# Machine-learning estimates for materials that may not exist (not simulated directly)

When YRh4Sn3 in P4/mmm is calculated with ML-r²SCAN, the ε2 at 633 nm is 17.4.
We ran ML-r2SCAN+U on FeZr4(PO4)6 in R-3 and found that its vibrational free energy at 1000 K is -162 meV per atom.